Machine-learning estimates, not calculations

surrogate HSE06 predicts that the Ca_Zr-V_Zr pair in monoclinic ZrO2 has a binding energy (positive if they attract) (Ca_Zr(-2) + v_Zr(0) → Ca_Zr–v_Zr(-2)) of 0.68 eV.

ML-estimated HSE06 predicts that the Ta_Zn-V_S pair in zinc-blende ZnS (F-43m) has a fixed-charge binding energy for Ta_Zn(+1) + v_S(+2) → Ta_Zn–v_S(+3) of -0.91 eV.

surrogate HSE06 predicts that the 1NN complex of Cl substituting for N with As on the Si sublattice in orthorhombic Si2N2O has a binding energy for As_Si(-1) + Cl_N(-1) → As_Si–Cl_N(-2) of 1.75 eV.

estimated HSE06 gives a fluorine interstitial paired with interstitial sodium in diamond-cubic Ge (Fd-3m) a neutral complex dissociation energy of 1.28 eV.

ML-estimated HSE06 gives the nearest-neighbour pair of one Sb atom in place of a host C atom and one Cd atom in place of a host Si atom in 4H-SiC an energy gain upon Cd_Si(-2) + Sb_C(+1) → Cd_Si–Sb_C(-1) of 1.08 eV.

estimated HSE06 gives Se substituting for N paired with an interstitial Ga atom at nearest-neighbour distance in hexagonal GaN a binding energy of the pair in charge state +4 of -1.31 eV.

ML-predicted HSE06 predicts that the Ba_Ge-Li_Ge pair in rutile GeO2 has a binding energy in the neutral charge state of 3.18 eV.

ML-estimated HSE06 predicts that a complex of a single Mo atom replacing In and Si occupying one O site at nearest-neighbour separation in c-In2O3 has a fixed-charge binding energy for Mo_In(+3) + Si_O(+4) → Mo_In–Si_O(+7) of -3.07 eV.

ML-estimated HSE06 predicts that a complex of gallium at a lanthanum site and interstitial copper in rhombohedral perovskite LaAlO3 has a defect-pair binding energy for Ga_La(-2) + Cu_i(0) → Ga_La–Cu_i(-2) of 1.53 eV.

surrogate HSE06 predicts that Zr on the Al sublattice and the Sc-on-Al substitution on neighbouring sites in wurtzite AlN (P63mc) has a E_B (neutral) of 0.35 eV.

ML-estimated HSE06 predicts that B occupying one Ga site with Be substituting for Ga as its nearest neighbour in zinc-blende GaAs has a binding energy (positive if they attract) (B_Ga(0) + Be_Ga(-1) → B_Ga–Be_Ga(-1)) of -0.07 eV.

ML-HSE06 gives Hf on B's site next to interstitial Ni in cubic BN a reaction energy gain for Hf_B(+1) + Ni_i(+1) → Hf_B–Ni_i(+2) of -0.35 eV.

surrogate HSE06 predicts that a nearest-neighbor pair of a K_i interstitial and Zn replacing a Ge atom in zinc-blende SiGe (an ordered alloy) has a pair binding energy (Zn_Ge(-2) + K_i(+1) → Zn_Ge–K_i(-1)) of 0.84 eV.

ML-predicted HSE06 predicts that interstitial O beside Ag substituting for Si in beta-Si3N4 (P63/m) has a binding energy (positive if they attract) (Ag_Si(-1) + O_i(0) → Ag_Si–O_i(-1)) of 1 eV.

ML-predicted HSE06 gives the Al_Sc-Be_Sc pair in bixbyite Sc2O3 a binding energy (Fermi level at mid-gap) of 0.24 eV.

ML-estimated HSE06 predicts that a niobium atom occupying a calcium site paired with a zirconium atom occupying a calcium site in fluorite CaF2 has a binding energy (positive if they attract) (Nb_Ca(+1) + Zr_Ca(+2) → Nb_Ca–Zr_Ca(+3)) of -0.35 eV.